ML estimates for possibly hypothetical materials.

ordered Mg0.8Zn0.2Se in R3m by ML-GW (G₀W₀@r²SCAN) → predicted band-gap energy (incl. SOC) 3.64 eV
ZrVMn6 in P4/mmm by ML-r²SCAN → predicted band-gap energy (incl. SOC) 0.00 eV
Ba2MoO4 in Pnma by ML-r²SCAN+U → predicted band-gap energy (incl. SOC) 1.68 eV
Ba6RhAgCu2 in R3 by ML-r²SCAN → predicted band-gap energy (incl. SOC) 0.00 eV
rhenium trichloride in Pmmn by ML-HSE06 → predicted band-gap energy (incl. SOC) 1.50 eV
Sc12Ni6Zn in Im-3 by ML-r²SCAN → predicted band-gap energy (incl. SOC) 0.00 eV
NbSbTe in I4/mmm by ML-r²SCAN+rVV10 → predicted band-gap energy (incl. SOC) 0.00 eV
NiRh5Sn6 in C2/m by ML-r²SCAN → predicted band-gap energy (incl. SOC) 0.00 eV
AgTa(AsO4)2 in C2/m by ML-r²SCAN → predicted band-gap energy (incl. SOC) 2.36 eV
La3Pd4Al2 in C2/m by ML-r²SCAN → predicted band-gap energy (incl. SOC) 0.00 eV
LiBe2H5 in C2 by ML-HSE06 → predicted band-gap energy (incl. SOC) 5.91 eV
C16H20N10O8Zn in P-1 by ML-HSE06 → predicted band-gap energy (incl. SOC) 4.29 eV
Zn3WO6 in Ia-3 by ML-HSE06 → predicted band-gap energy (incl. SOC) 3.69 eV
GaAs3O9 in C2/c by ML-HSE06 → predicted band-gap energy (incl. SOC) 4.69 eV
Sr2MgMoN4 in Pmmn by ML-r²SCAN → predicted band-gap energy (incl. SOC) 1.84 eV
HfIn2Cu2Ir9 in Pnma by ML-r²SCAN → predicted band-gap energy (incl. SOC) 0.00 eV